Estimates, from a fitted model

For each compound: ML-estimated elastic stiffness constant C11 [GPa]; ML-estimated heat conductivity [W/(m K)]; ML-estimated compression modulus [GPa]; ML-estimated formation enthalpy [eV/atom]
Y2VCF7 is 159 1.8 82 -3.45
ordered K0.5Rb0.5Br is 34.1 2.1 14.4 -2.03
GeCu2 is 161 58 122 -0.03
Tl0.1Pb0.9 is 48.1 14 39.3 -0.04
Tl9SeI7 is 28.9 0.30 16.4 -0.58
TlAs is 69 3.9 49.3 0.00
MgP2 is 76 7.2 51 -0.53
CeFePt2 [P4/mmm] is 183 12 136 -0.78
Fe0.72Ni0.28 [Fm-3m] is 152 63 126 -0.01